WIr3 on α-Ga2O3(0001)
functional: ML-DFT-r2SCAN
interfacial energy: 2.56 J m⁻²

hexagonal LaIr (space group P6_3/mmc, no. 194)
functional: ML-DFT-PBEsol
ρ(300 K): 29.2 μΩ cm

tetragonal LaPr3Ti2Pb2O14 (space group P4_122, no. 91)
functional: ML-DFT-r2SCAN
ΔEf: -2.91 eV atom⁻¹

monoclinic NaGa(PO4)F (space group C2/c, no. 15)
functional: ML-DFT-r2SCAN
G-modulus: 61 GPa